| Crystal | Method | Remark | low-frequency dielectric constant |
|---|---|---|---|
| a-Si0.6P0.4Ox | ML-DFT-r2SCAN | a learned potential made the glass | 4.26 |
| a-Ti0.4Zr0.3Hf0.19Y0.11Ox | ML-DFT-r2SCAN | a learned potential made the glass | 24.1 |
| a-Ge–As–Te (47 at.% Ge, 28 at.% As and 25 at.% Te) | ML-DFT-r2SCAN | a learned potential made the glass | 25.6 |
| a-P0.63La0.37Ox | ML-DFT-r2SCAN | a learned potential made the glass | 10.3 |